{"compound": "ZrOS(110) with a body-centered cubic W(111) overlayer", "method": "ML-r²SCAN+rVV10 with HSE06 band edges", "remark": "this method failed a lab check", "n-type Schottky barrier height [eV]": 0.86}